These calculated values have been blurred a little, so none is exact

approximate HSE06 gives F at an O site beside an Al atom occupying a Hf site in polar orthorhombic HfO2 (Pca21) (remark: the host may rearrange around Al_Hf–F_O(+2); the host may rearrange around Al_Hf(+1)) a binding energy with the Fermi level at the host's own trapped hole's level of 0.03 eV.